Machine-learning estimates, not calculations

## rutile stannic oxide in #136, Be–N defect pair (Be_Sn–N_i)
ML-predicted DFT-HSE06 results
remark: shallow levels aren't counted
transition level below conduction band (+2/+1): 2.54 eV